At the ML-r²SCAN+rVV10 level, Y2SiO5(001) with a NiAl(110) overlayer (remark: this method failed a lab check) shows a work of separation of 1.10 J/m². According to ML-r²SCAN+rVV10, Sb(0001) on BaSO4(001) (baryte structure) (remark: this method failed a lab check) has a work of separation of 0.21 J/m². At the ML-r²SCAN+rVV10 level, Cu(001) on SrMoO4(001) (scheelite structure) (remark: this method failed a lab check) shows a work of separation of 0.70 J/m². According to ML-r²SCAN+rVV10, Al3Sc(111) on NbC(110) (rock salt structure) (remark: this method failed a lab check) has a work of separation of 3.60 J/m². At the ML-r²SCAN+rVV10 level, IrSi(010) with an Ir(111) overlayer (remark: this method failed a lab check) shows a work of separation of 4.42 J/m². According to ML-r²SCAN+rVV10, B-ended ScB2(11−21) with a Cu3Au(111) overlayer (remark: this method failed a lab check) has a work of separation of 3.27 J/m². At the ML-r²SCAN+rVV10 level, KBr(001) with a CuPd(110) overlayer (remark: this method failed a lab check) shows a work of separation of 0.58 J/m². According to ML-r²SCAN+rVV10, Al3Sc(111) on ZnO(11−20) (wurtzite structure) (remark: this method failed a lab check) has a work of separation of 1.76 J/m². According to ML-r²SCAN+rVV10, W(110) on SnO2(110) (rutile structure) (remark: this method failed a lab check) has a work of separation of 2.58 J/m². At the ML-r²SCAN+rVV10 level, MoO2(−101) with an AgMg(110) overlayer (remark: this method failed a lab check) shows a work of separation of 1.49 J/m². According to ML-r²SCAN+rVV10, Pd(111) on CaTiO3(100) (orthorhombic perovskite structure) (remark: this method failed a lab check) has a work of separation of 1.09 J/m². At the ML-r²SCAN+rVV10 level, TaB(101) with an Ag(001) overlayer (remark: this method failed a lab check) shows a work of separation of 2.49 J/m².